These calculated values have been blurred a little, so none is exact.

System: a Σ7(123) grain boundary in Ir with P in hole 2 and C in hole 3; functional: approximate LDA (VASP, on a learned potential's structure, mesh ang: 32); per-defect segregation energy: -0.8 eV.
We report the approximate r²SCAN (Ansatz, relaxing) per-defect segregation energy for a (101̄3) ruthenium grain boundary doped with C interstitially in void 1 and substitutionally on the tightly packed Ru site as about 0.40 eV.
In the approximate r²SCAN (Ansatz, on a learned potential's structure, grain ang: 18, mesh ang: 32, relaxed ang: 12) description of a Σ13(510) grain boundary in Mo with vacancies at both the loose site and the tight site, the per-defect segregation energy is about -2.89 eV.
The approximate r²SCAN (Ansatz, relaxing) per-defect segregation energy for the Σ5(210) grain boundary of Co doped interstitially with B at site 1 is about -2.0 eV.
